| formula | space group | theory | bulk resistivity at room temperature [uOhm cm] |
|---|---|---|---|
| V8BeTa2SiC3 | Pnma | ML-DFT-r2SCAN | 64 |
| Sc12C5N | C2/m | ML-DFT-PBEsol | 38 |
| Rh3Co15Ti | P-6m2 | ML-DFT-PBEsol | 19 |
| Pb3Ni16Fe4V2Pr6 | Pmmm | ML-DFT-r2SCAN | 87 |